Estimated by a model fitted to DFT

silicon, substitutional Bi on the Si sublattice diffusing with a Si vacancy with charge -2 by ML-r2SCAN -> rate-limiting migration barrier 1.9 eV
ZnTe [F-43m], As migration by the interstitial mechanism, zinc-blende, charge +2 by surrogate r2SCAN -> migration barrier 0.64 eV
litharge-type SnO, Fe_int in the +3 charge state by surrogate HSE06 -> hopping barrier for long-range diffusion 0.7 eV
α-Al2O3, Mn(i) [+2] by estimated HSE06 -> diffusion barrier 3.35 eV
ZrSiO4 [I41/amd], migration of interstitial Nb, zircon-type, charge +1 by ML-estimated HSE06 -> migration enthalpy 0.52 eV
YOF, interstitially diffusing Fe [+3], rhombohedral by surrogate HSE06 -> migration enthalpy 2.15 eV
MgO, Ar in interstitial configuration with charge -2, rock-salt by estimated HSE06 -> long-range migration barrier 1.61 eV
ZnSe [F-43m], Au on interstitial sites with charge -1, zinc-blende by ML-r2SCAN -> long-range migration barrier 0.78 eV
HfO2 [P21/c], interstitial W carrying total charge +4, monoclinic by estimated r2SCAN -> hopping barrier for long-range diffusion 2.58 eV
YF3, N on interstitial sites carrying total charge -1, orthorhombic by surrogate HSE06 -> hopping barrier for long-range diffusion 0.94 eV
Si2N2O, diffusing Zr interstitials in the +4 charge state, orthorhombic by estimated r2SCAN -> rate-limiting migration barrier 1.51 eV
cuprite Cu2O, interstitially diffusing Ag in charge state +1 by ML-r2SCAN -> long-range migration barrier 0.18 eV
GaP, Si_i with charge +4, zinc-blende by ML-r2SCAN -> migration energy 2 eV
AlN [P63mc], Sb_Al–V_Al pair [-1], wurtzite by ML-r2SCAN -> migration enthalpy 2.96 eV
SiC [P63mc], S on the Si site paired with a Si vacancy in charge state -1, 4H by estimated HSE06 -> kinetic barrier to long-range diffusion 4.69 eV
AlAs [F-43m], interstitially diffusing Ar in charge state 0, zinc-blende by surrogate r2SCAN -> migration barrier 1.13 eV
Ga2O3 [C2/m], Mn_Ga + V_Ga complex [-3], β-phase by ML-estimated HSE06 -> rate-limiting migration barrier 2.14 eV
HfSiO4 [I41/amd], Nb atom at an interstitial site with charge +4, zircon-type by ML-HSE06 -> kinetic barrier to long-range diffusion 1.09 eV
zinc-blende ZnS, Ta(i)^+2 by ML-r2SCAN -> kinetic barrier to long-range diffusion 1.37 eV
GeO2, diffusing Co interstitials [+2], rutile by ML-HSE06 -> activation energy for migration 0.5 eV
ZrO2 [P21/c], Co migration by the interstitial mechanism, monoclinic, charge +2 by estimated HSE06 -> migration energy 3.1 eV
SnO2, interstitial Ge with charge +2, rutile by ML-r2SCAN -> migration barrier 0.97 eV
C, Ni on the C site paired with a C vacancy with charge 0, diamond-cubic by ML-estimated HSE06 -> migration barrier 7.43 eV
BeO, Re interstitial with charge +1, wurtzite by ML-predicted r2SCAN -> migration barrier 1.85 eV